* Al$_{4}$HfO$_{8}$ (aluminum hafnium oxide) in No. 12: ML-r2SCANh static dielectric constant ε$_{0}$ 10
* GdScGe2O7 in C2, (100) surface: ML-r2SCAN ionization potential (IP) 7.2 eV
* ZrRhIn$_{5}$ intermetallic in No. 123: ML-r2SCAN plasma frequency 4.8 eV
* niobium disilicide/beryllium telluride (001): ML-r2SCAN interfacial energy per unit area (γ$_{int}$) 1.6 J m⁻²
* Mg$_{2}$Cd$_{14}$TeS$_{15}$ in No. 12: ML-r2SCAN bulk elastic modulus 75 GPa
* Ba$_{3}$LaMg$_{4}$Sb$_{4}$ (barium lanthanum magnesium antimonide) in No. 156, (01$\bar{1}$1) facet: ML-PBEsol E$_{surf}$ 0.5 J m⁻²
* Ta$_{2}$Co/H-terminated diamond(001): ML-r2SCAN with HSE06 band edges (remark: this method failed a lab check) n-type Schottky barrier 4.4 eV
* amorphous Hf56Ti32Y12 oxide: ML-r2SCAN with HSE06's shift (remark: a learned potential made the glass; this method failed a lab check) estimated Tauc gap 4.3 eV